Surrogate-model predictions

| Crystal | Symmetry | System | Theory | Remark | Result |
|---|---|---|---|---|---|
| 2H-AlN | - | Sr-on-Al substitution paired with substitutional Mg on the Al site at nearest-neighbour distance | ML-estimated HSE06 | shallow levels aren't counted | location of ε(0/-1) above the valence band edge 1.18 eV |
| Si2N2O | Cmc21 | interstitial platinum diffusion, orthorhombic, charge +1 | estimated r2SCAN | - | long-range migration barrier 0.7 eV |
| bulk 2H-MoS2 | - | Ge_Mo-Na_Mo pair | ML-HSE06 | - | reaction energy gain for Ge_Mo(-1) + Na_Mo(-1) → Ge_Mo–Na_Mo(-2) 0.58 eV |
| rock-salt MgO | - | Cd on Mg's site next to Fe on Mg's site | ML-HSE06 | - | binding energy (positive if they attract) (Cd_Mg(-1) + Fe_Mg(-1) → Cd_Mg–Fe_Mg(-2)) 0.16 eV |
| α-Al2O3 | - | Cl_O substitution paired with a Na_Al substitution | ML-predicted HSE06 | shallow levels aren't counted | transition level for +1/0 relative to the VBM 1.14 eV |
| diamond cubic Si | Fd-3m | Se on the Si sublattice immediately neighbouring the F interstitial | surrogate HSE06 | - | binding energy, neutral complex from neutral partners 1.52 eV |
| Hf0.5Zr0.5O2 in hafnia's polar orthorhombic form, with Hf and Zr in alternate (001) planes | - | Be at a Hf site next to an Y atom occupying a Hf site | ML-predicted HSE06 | - | binding energy (positive if they attract) (Be_Hf(-2) + Y_Hf(-1) → Be_Hf–Y_Hf(-3)) -0.05 eV |
| monoclinic HfO2 | - | N_O with a neighbouring V_O, q = -1 | estimated r2SCAN | - | long-range migration barrier 3.09 eV |
| zinc-blende GaP | - | C at a site normally held by Ga next to an empty P lattice site | surrogate HSE06 | - | binding energy (Fermi level at the valence band's top) 0.65 eV |
| 4H-SiC | - | substitutional Au on the Si site as a nearest neighbour of substitutional N on the Si site | ML-HSE06 | - | fixed-charge binding energy for Au_Si(-2) + N_Si(0) → Au_Si–N_Si(-2) 1.29 eV |
| zinc-blende GaAs | - | 1NN complex of one Na atom in an interstitial position with substitutional B on the Ga site | ML-estimated HSE06 | - | binding energy (positive if they attract) (Fermi level at mid-gap) -0.09 eV |
| wurtzite GaN | P63mc | Nb_Ga substitutional defect and substitutional In on the Ga site side by side | estimated HSE06 | shallow levels aren't counted | transition level for +1/0 relative to the VBM 2.72 eV |
| bulk hexagonal BN | - | Cu_B-Li_B complex | surrogate HSE06 | - | binding energy evaluated at the conduction band's bottom -2.14 eV |
| β-Si3N4 | - | complex of Hf on the Si site and Y substituting for Si | surrogate HSE06 | shallow levels aren't counted | E(0/-1) − E_VBM 1 eV |
| HfSiO4 | I41/amd | Sc_Hf substitution beside cadmium replacing a silicon atom | estimated HSE06 | - | binding energy in the neutral charge state 0.88 eV |
| tetragonal ZrO2 | - | Al_i [+1] | ML-HSE06 | - | energy barrier for diffusion (excluding formation) 1.78 eV |